A fitted model's guesses for materials that may not exist (not simulated directly).

Formula & Space group & System & Theory & Remark & Result \\
\hline
NbS$_{2}$–ML MoSi$_{2}$N$_{4}$ interface & - & - & ML-r2SCAN+rVV10 with HSE06 band edges & this method failed a lab check & n-type Schottky barrier 2.0 eV \\
Fm-3m HfO2(111) on I-42d CuInS2(101) & - & - & ML-r2SCAN+rVV10 with HSE06 band edges & - & ΔE$_{v}$ (HfO$_{2}$ relative to CuInS$_{2}$) -2.6 eV \\
rhombohedral SnTiSe$_{2}$ & R-3m, #166 & - & ML-r2SCAN & - & room-temperature resistivity 49 uOhm cm \\
monoclinic Tl$_{3}$Fr$_{2}$F$_{5}$ & C2/m, #12 & neutral missing F atom, fluorine-rich environment & ML-r2SCAN & - & formation energy 4.9 eV \\
orthorhombic Li$_{2}$Cs$_{2}$SiO$_{4}$ & Ibam, #72 & - & ML-r2SCAN & - & formation enthalpy -2.4 eV/atom \\
2L-NiGa$_{2}$S$_{4}$ & - & - & ML-r2SCAN+rVV10 & this method failed a lab check & separation energy per unit area 0.27 J/m^2 \\
orthorhombic Pt$_{5}$Ca$_{4}$P$_{5}$ & Cmcm, #63 & - & ML-HSE06 & - & estimated energy gap 0.0 eV \\
Ti3Mn12NbV24Mo8 & I-4 & (001) surface & ML-r2SCAN & - & specific surface energy 2.6 J/m^2 \\
NiO₄P(101̄) slab & P2₁/c, #14 & from the bulk band edges & ML-HSE06 & - & VBM depth below vacuum 9.3 eV \\
melt-quenched amorphous La$_{2}$O$_{3}$–ZrO$_{2}$–HfO$_{2}$ (70.9 mol% La$_{2}$O$_{3}$, 22.2 mol% ZrO$_{2}$, 6.8 mol% HfO$_{2}$) & - & - & ML-r2SCAN with HSE06's shift & a learned potential made the glass; this method failed a lab check & estimated band gap energy by the Tauc method 5.0 eV \\
Ge4Ti3O10 & I4/mmm & - & ML-r2SCAN & - & effective mass of electrons 1.7 m0 \\
monoclinic Sc$_{2}$LaP$_{3}$ & P2/m, #10 & - & ML-r2SCAN+rVV10 & - & estimated energy gap 0.0 eV \\
monoclinic InNdBa$_{3}$S$_{6}$ & P2$_{1}$/c, #14 & evaluated at temperature T = 300 K & ML-r2SCAN+rVV10 & - & lattice thermal conductivity without isotope scattering 1.5 W/mK \\
Cu3Au(111) on Hf-ended SrHfO3(010) (orthorhombic perovskite structure) & - & - & ML-r2SCAN+rVV10 & this method failed a lab check & interface separation energy 1.1 J/m^2 \\
melt-quenched amorphous (In$_{2}$O$_{3}$)$_{0.379}$(HfO$_{2}$)$_{0.621}$ & - & - & ML-r2SCAN+rVV10 & a learned potential made the glass & mass per unit volume 8.1 g/cc \\
melt-quenched amorphous Ga$_{22}$Ni$_{14}$Ge$_{25}$Br$_{39}$ (at.%) & - & - & ML-r2SCAN & a learned potential made the glass & ε(0) 17 \\
tetragonal CdMg$_{3}$Te$_{4}$ & P-4m2, #115 & Cu incorporated on the Mg sublattice, Δμ at the growth limit of lowest defect ΔH$_{f}$ & ML-r2SCAN+rVV10 with HSE06 band edges & further charges may be stable & energy of defect formation with the Fermi level at the gap centre 0.3 eV \\
Ga$_{4}$GeO$_{8}$(001) [C2/m] grown on ZnS(10-10) [P6$_{3}$mc] [4H polytype] & - & - & ML-r2SCAN+rVV10 & this method failed a lab check & work of separation per unit area 0.9 J/m^2 \\
hexagonal Cr$_{5}$Ge$_{3}$N & P6$_{3}$/mcm, #193 & - & ML-r2SCAN & - & intraband plasma frequency 1.9 eV \\
tetragonal Cu$_{4}$Sb & I4/m, #87 & - & ML-r2SCAN & - & room-temperature resistivity 10 uOhm cm \\
RhTe(10-10) [P6$_{3}$/mmc] grown on HfO$_{2}$(100) [Pca2$_{1}$] & - & - & ML-r2SCAN+rVV10 & this method failed a lab check & work of separation per unit area 0.4 J/m^2 \\
Ga2O2NCl5 & P-1 & N on Ga's site & ML-HSE06 & further charges may be stable & (0/+) level relative to the valence band maximum 1.1 eV \\
monoclinic C$_{2}$H$_{10}$Br$_{2}$N$_{4}$OS$_{2}$ & P2/c, #13 & - & ML-r2SCAN+rVV10 & - & estimated energy gap 3.6 eV \\
rhombohedral InGe$_{3}$Re$_{2}$Se$_{8}$ & R-3m, #166 & - & ML-r2SCAN & - & formation enthalpy -0.3 eV/atom \\
cubic MnTl$_{4}$Ge$_{3}$I$_{12}$ & Im-3m, #229 & - & ML-r2SCAN+U+rVV10 & - & estimated energy gap 1.7 eV \\
bilayer CrCuP2Se6 & - & - & ML-r2SCAN+rVV10 & this method failed a lab check & separation energy per unit area 0.27 J/m^2 \\
R-3m B6P(0001) on P63/mmc YCuO2(11-20) & - & - & ML-r2SCAN+rVV10 with HSE06 band edges & - & ΔE$_{v}$ (B$_{6}$P relative to YCuO$_{2}$) 0.5 eV \\
Rh6InSc4Sn & P4/mmm & - & ML-r2SCAN & - & modulus of elasticity in shear 63 GPa \\
melt-quenched amorphous (La$_{2}$O$_{3}$)$_{0.392}$(Ta$_{2}$O$_{5}$)$_{0.275}$(HfO$_{2}$)$_{0.333}$ & - & - & ML-r2SCAN+rVV10 & a learned potential made the glass & E 94 GPa \\
cubic Ag$_{4}$Fe$_{5}$Zn$_{5}$Ba & P4$_{3}$32, #212 & - & ML-r2SCAN & - & estimated energy gap 0.0 eV \\
Pd$_{5}$B$_{2}$(100) [C2/c] grown on La$_{2}$SiO$_{5}$(10-1) [P2$_{1}$/c], coincidence cell 3 & - & - & ML-r2SCAN+rVV10 & this method failed a lab check & work of separation per unit area 1.2 J/m^2 \\
cubic GaDy$_{3}$N (210) & Pm-3m, #221 & - & ML-r2SCAN & - & work function Φ 3.1 eV \\